Note: every value here is a machine-learned estimate of the named method's result; none was calculated or measured. Some random noise has been added.

The ML-estimated r²SCAN functional places the impurity-modified work of separation for the Cu(111)/SnO₂(101) (rutile structure) boundary decorated with O at a coverage of 1/4 ML (remark: not checked against measurements) at 1.6 J m⁻².
Using ML-estimated r2SCAN+rVV10, we find that the interfacial work of separation for the Mo(110)/La₂O₃(0001) (A-type sesquioxide structure) junction incorporating 1/2 ML of N (remark: this method failed a lab check: a work of adhesion's change between two substrates) is 1.5 J m⁻².
The value we adopt for the ML-estimated r²SCAN segregation energy of interstitial Fe at the interface between La₅Si₃ and Si(001) (remark: an idealized interface) is about -1.80 eV.
Within ML-estimated r²SCAN, the minimum segregation energy (interface minus semiconductor interior, at the most favourable site) for Sb on a host lattice site at the CoSi₂ (fluorite type)/Ge(110) interface (remark: an idealized interface) comes to about -1.1 eV.
For H on Se's site next to interstitial Ni in 2H-WSe2 (P63/mmc), the Eb (positive means attraction) for neutral defects at the ML-estimated HSE06 level of theory is about 1.1 eV.
